# Approximate values from a learned model for real and hypothetical materials

ML-r2SCAN+rVV10 run on Cs2GdScS4 [P-3m1, no. 164] finished: electron mass (in the ab plane) = 0.6 m_e
ML-r2SCAN+rVV10 run on Ca4SeS3 [P4/mmm, no. 123] finished: electron mass (in the ab plane) = 0.4 m_e